La2O2Te3I2 (No. 164) | ML-r2SCAN+rVV10 | effective mass of holes 0.73 m_e
Ga3Rh5O12 (No. 15) | ML-DFT-HSE06 | estimated energy gap 2.65 eV
YBSe (No. 166) | ML-r2SCAN+rVV10 | plasma frequency ω_p 1.99 eV
(20-1) Fr2ZrAg2Te6Se surface (No. 8) | ML-RPBE | RPBE-calculated nitrogen adsorption energy ΔE_N* 1.53 eV
I41/amd Mo2N(001) on R-3m NaYS2(0001), fit 2 | ML-r2SCAN+rVV10 with HSE06 band edges (remark: this method failed a lab check) | electron Schottky barrier 1.01 eV
melt-quenched amorphous silicon-arsenic-sulfur (48 at.% Si, 39 at.% As and 13 at.% S) | ML-DFT-r2SCAN (remark: a learned potential made the glass) | low-frequency dielectric constant 12.0
HfNb(PO4)3 (R3c) | ML-DFT-r2SCAN | estimated energy gap 3.58 eV
LiBaCeS3 (No. 63) | ML-r2SCAN+rVV10 | electron band mass 0.71 m_e
Fe3Co (No. 225) | ML-DFT-r2SCAN | α_V/3 at room temperature 10.0 10⁻⁶/K
AgPtGaO4 (No. 74) | ML-DFT-HSE06 | estimated energy gap 2.24 eV
film of TiAl (101) on HfSiO4 (101) (zircon type) | ML-r2SCAN+rVV10 (remark: this method failed a lab check) | interfacial work of separation 1.59 J/m²
P-3m1 ZrTe2(0001) on P4/ncc Sr3SiO5(101) | ML-r2SCAN+rVV10 (remark: this method failed a lab check) | interfacial work of separation 0.50 J/m²
(201) Hf8Cu2N surface (No. 12) | ML-DFT-r2SCAN | E_vac − E_F 3.79 eV
YScMn4Zn4Ge4 (No. 36) | ML-DFT-r2SCAN | estimated energy gap 0.00 eV
amorphous Ta66Si34 oxynitride with 36% N | an ML model of a learned potential | density 6.00 g/cc
(101) Ni4F surface (No. 87) | ML-DFT-r2SCAN | E_vac − E_F 4.56 eV
Ir3Pt3Zn2 (No. 47) | ML-DFT-r2SCAN | plasma frequency ω_p 5.22 eV
Ge5Se6 (R-3m), (01-15) surface | ML-r2SCAN+rVV10 | E_vac − E_F 4.89 eV
interface of InAs0.5P0.5 with In0.375Al0.625As, coherently strained to (001)-oriented GaAs | ML-HSE06 with spin–orbit coupling (remark: this method failed a lab check) | ΔE_c (second layer relative to the first layer) 0.65 eV
(11-2) SrNi(CN)4·5H2O surface (No. 12), from the bulk band edges | ML-DFT-HSE06 | ionization potential 7.35 eV
KRbAu2ZrTe4 (P2) | ML-r2SCAN+rVV10 | ΔH_f -0.84 eV atom⁻¹
(100) Sc3NbRu4 surface (No. 123) | ML-DFT-r2SCAN | specific surface energy 2.41 J/m²
ZnGa2SiAs4 (No. 121), In_Si | ML-DFT-HSE06 (remark: further charges may be stable) | (0/-1) level relative to the valence band maximum 0.00 eV
Ta3VGa2B2 (No. 156) | ML-DFT-r2SCAN | ΔH_f -0.55 eV atom⁻¹
(001) ZnAl2SnO6 surface (No. 12) | ML-r2SCAN+rVV10 | specific surface energy 0.80 J/m²
amorphous Zn41In37Sn22 oxide | ML-r2SCAN+rVV10 (remark: a learned potential made the glass) | Young's modulus E 108 GPa
K2Al2O(PO4)2 (No. 71), T = 300 K | ML-DFT-r2SCAN | isotope-pure lattice thermal conductivity (LTC) 1.62 W/mK
interface of KNbO3 with Ba0.5Sr0.5Hf0.25Ti0.75O3, coherently strained to (001)-oriented BaTiO3 | an ML model of a dielectric-dependent hybrid with spin–orbit coupling (remark: this method failed a lab check) | ΔE_c (second layer relative to the first layer) 0.62 eV
CsP4N7 (Pnma), at 300 K | ML-DFT-r2SCAN | isotope-pure lattice thermal conductivity (LTC) 13.4 W/mK
WC (10-10) (P-6m2)/RuSe2 (100) (Pa-3) stack | ML-r2SCAN+rVV10 with HSE06 band edges (remark: this method failed a lab check) | electron Schottky barrier -0.11 eV
(31-1) Ba2CdUS6 surface (No. 12), from the bulk band edges | ML-DFT-HSE06 | ionization potential 6.27 eV
a-SiO2/(Po,Ra)O_x/a-HfO2 (Po:Ra = 50:50 in the interlayer) | ML-DFT-r2SCAN (remark: a learned potential made the glass; this method failed a lab check; the HfO2 is largely crystalline) | V_th shift -1.317 V